Machine-learning estimates, not calculations

{"formula": "TaN (112̄0) [P6̄2m] deposited on LaOF (001) [P4/nmm]", "xc": "ML-predicted r2SCAN+rVV10", "remark": "this method failed a lab check: work of separation", "work of separation [J/m²]": 1}
{"formula": "Be (0001)/Pd₂Si (0001)", "xc": "ML-predicted r2SCAN+rVV10", "remark": "this method has passed no lab check, and failed one on pairs that react", "work of separation [J/m²]": 2.9}
{"formula": "K₂UO₄ (001) [I4/mmm] deposited on Ba₃Nb₂O₈ (0001) [R3̄m]", "xc": "ML-predicted r2SCAN+rVV10", "work of separation [J/m²]": 0.5}
{"formula": "Ca (111) [Fm3̄m] deposited on BiInO₃ (100) [Pna2₁]", "xc": "ML-predicted r2SCAN+rVV10", "remark": "this method failed a lab check: work of separation", "work of separation [J/m²]": 2.8}
{"formula": "KCl (110) [Fm3̄m] deposited on BeAl₂O₄ (010) [Pnma]", "xc": "ML-predicted r2SCAN+rVV10", "work of separation [J/m²]": 0.5}
{"formula": "Sb (011̄5) [R3̄m] deposited on MgI₂ (0001) [P3̄m1]", "xc": "ML-predicted r2SCAN+rVV10", "remark": "this method failed a lab check: work of separation", "work of separation [J/m²]": 0.2}
{"formula": "ZrS (001) [P4/nmm] deposited on K₂PtS₂ (001) [Immm]", "xc": "ML-predicted r2SCAN+rVV10", "remark": "this method failed a lab check: work of separation", "work of separation [J/m²]": 0.3}
{"formula": "RuAl (110)/TiN (110)", "xc": "ML-predicted r2SCAN+rVV10", "remark": "this method has passed no lab check, and failed one on pairs that react", "work of separation [J/m²]": 3.7}